Estimates, from a fitted model

Columns: ML-estimated Debye temperature [K]; ML-estimated bulk modulus [GPa]; ML-estimated Young's modulus E [GPa]
Ba2 O1 | 124, 15.9, 15.7
Re3 Si1 | 318, 327, 346
La3Bi4Ni3 | 202, 74, 79
C1 Gd1 Mo2 Si2 | 401, 166, 237
Ca₀.₈Sr₀.₂Pd₃P | 239, 116, 120
C1 Ni5 Si3 | 425, 185, 206
CeNb4Sn12 | 256, 87, 128
Ge4 La3 Pt4 | 232, 130, 101